{"formula": "NiSbS3", "sg": "R-3", "xc": "ML-r²SCAN+rVV10", "vibrational zero-point energy [meV/atom]": 37}
{"formula": "In2Ra3O6", "sg": "I4/mmm", "xc": "ML-DFT (r2SCAN)", "vibrational zero-point energy [meV/atom]": 42}
{"formula": "MnNaCs2Cl6", "sg": "I4/mmm", "xc": "ML-r²SCAN+U", "vibrational zero-point energy [meV/atom]": 25}
{"formula": "CoSrP2O7", "sg": "P2_1/c", "xc": "ML-r²SCAN+U", "vibrational zero-point energy [meV/atom]": 88}
{"formula": "potassium cuprate(III)", "sg": "C2/m", "xc": "ML-DFT (r2SCAN)", "vibrational zero-point energy [meV/atom]": 59}
{"formula": "AgSr3SbO6", "sg": "R-3c", "xc": "ML-DFT (r2SCAN)", "vibrational zero-point energy [meV/atom]": 51}
{"formula": "PbTaO4", "sg": "P21/c", "xc": "ML-DFT (r2SCAN)", "vibrational zero-point energy [meV/atom]": 58}
{"formula": "Ca6Sc10AlO22", "sg": "C2/m", "xc": "ML-DFT (r2SCAN)", "vibrational zero-point energy [meV/atom]": 65}
{"formula": "Y3BiO6", "sg": "C2/m", "xc": "ML-r²SCAN+rVV10", "vibrational zero-point energy [meV/atom]": 54}
{"formula": "Cu6AtCl2", "sg": "P6/mmm", "xc": "ML-DFT (r2SCAN)", "vibrational zero-point energy [meV/atom]": 25}
{"formula": "OsNd2NaO6", "sg": "P2_1/c", "xc": "ML-DFT (r2SCAN)", "vibrational zero-point energy [meV/atom]": 60}
{"formula": "PaK2RbF8", "sg": "I-4m2", "xc": "ML-DFT (r2SCAN)", "vibrational zero-point energy [meV/atom]": 39}
{"formula": "Cr3Tl4K2O12", "sg": "C2/c", "xc": "ML-DFT (r2SCAN)", "vibrational zero-point energy [meV/atom]": 57}
{"formula": "SrCu2(AlO3)2", "sg": "I-42m", "xc": "ML-DFT (r2SCAN)", "vibrational zero-point energy [meV/atom]": 71}
{"formula": "V3Ta2C5", "sg": "Ia-3", "xc": "ML-DFT (r2SCAN)", "vibrational zero-point energy [meV/atom]": 78}
{"formula": "SrCsP3O9", "sg": "Pnma", "xc": "ML-DFT (r2SCAN)", "vibrational zero-point energy [meV/atom]": 90}